Surrogate-model predictions for possibly hypothetical materials (not simulated directly)

Compound; Symmetry; Functional; m_e* (DOS) [m0]
SrCuAsO6; No. 149; ML-r2SCAN+U; 8.7
Sb2TeSeI2; No. 6; ML-r2SCAN+rVV10; 0.48
SnH2Br2; No. 4; ML-r2SCAN+rVV10; 1.26
Rb6Sn5Cl6F10; No. 12; ML-r2SCAN+rVV10; 2.01